Properties predicted by machine learning for materials that may not exist:

1. SiGe(110) on top of hexagonal CuAlO$_{2}$(10-10): ML-r²SCAN+rVV10 with HSE06 band edges valence band step from CuAlO$_{2}$ to SiGe 1.7 eV
2. HgCdO$_{2}$(100) on top of BaSnO$_{3}$(100), fit 2: ML-r²SCAN+rVV10 with HSE06 band edges valence band step from BaSnO$_{3}$ to HgCdO$_{2}$ 0.6 eV
3. KLaS$_{2}$(10-14) on top of WS$_{2}$(0001): ML-r²SCAN+rVV10 with HSE06 band edges valence band step from WS$_{2}$ to KLaS$_{2}$ -0.1 eV
4. hexagonal CuAlO$_{2}$(10-10) on top of ZnGeP$_{2}$(100): ML-r²SCAN+rVV10 with HSE06 band edges valence band step from ZnGeP$_{2}$ to CuAlO$_{2}$ -1.0 eV
5. hexagonal GaN(10-10) on top of CdTe(110): ML-r²SCAN+rVV10 with HSE06 band edges valence band step from CdTe to GaN -1.1 eV
6. CaSO$_{4}$(100) on top of Ba$_{2}$SnO$_{4}$(001): ML-r²SCAN+rVV10 with HSE06 band edges valence band step from Ba$_{2}$SnO$_{4}$ to CaSO$_{4}$ -2.6 eV
7. SrCu$_{2}$O$_{2}$(100) on top of Ba$_{3}$As$_{2}$O$_{8}$(0001): ML-r²SCAN+rVV10 with HSE06 band edges valence band step from Ba$_{3}$As$_{2}$O$_{8}$ to SrCu$_{2}$O$_{2}$ 2.9 eV
8. KCl(110) on top of Ba$_{2}$CaWO$_{6}$(110): ML-r²SCAN+rVV10 with HSE06 band edges valence band step from Ba$_{2}$CaWO$_{6}$ to KCl -0.8 eV
9. tetragonal PbTiO$_{3}$(100) on top of CaWO$_{4}$(001): ML-r²SCAN+rVV10 with HSE06 band edges valence band step from CaWO$_{4}$ to PbTiO$_{3}$ 2.6 eV
10. As$_{2}$Te$_{3}$(001) on top of Y$_{3}$GaO$_{6}$(110): ML-r²SCAN+rVV10 with HSE06 band edges valence band step from Y$_{3}$GaO$_{6}$ to As$_{2}$Te$_{3}$ 2.4 eV
11. Bi$_{2}$O$_{2}$Se(103) on top of BP(110): ML-r²SCAN+rVV10 with HSE06 band edges valence band step from BP to Bi$_{2}$O$_{2}$Se -0.6 eV
12. RbLuSe$_{2}$(11-20) on top of La$_{2}$Zr$_{2}$O$_{7}$(110): ML-r²SCAN+rVV10 with HSE06 band edges valence band step from La$_{2}$Zr$_{2}$O$_{7}$ to RbLuSe$_{2}$ 2.5 eV
13. RbLuO$_{2}$(0001) on top of Bi$_{2}$Te$_{2}$Se(0001): ML-r²SCAN+rVV10 with HSE06 band edges valence band step from Bi$_{2}$Te$_{2}$Se to RbLuO$_{2}$ 0.4 eV
14. Pmn21 Ag3AsS4(010) on Fm-3m CaF2(111): ML-r²SCAN+rVV10 with HSE06 band edges valence band step from CaF$_{2}$ to Ag$_{3}$AsS$_{4}$ 3.8 eV
15. Ga$_{2}$AsP(001) [zincblende (100)] on top of hexagonal BN(0001): ML-r²SCAN+rVV10 with HSE06 band edges valence band step from BN to Ga$_{2}$AsP 2.2 eV
16. Sr$_{4}$P$_{2}$O(001) on top of cubic LaAlO$_{3}$(110): ML-r²SCAN+rVV10 with HSE06 band edges valence band step from LaAlO$_{3}$ to Sr$_{4}$P$_{2}$O 3.2 eV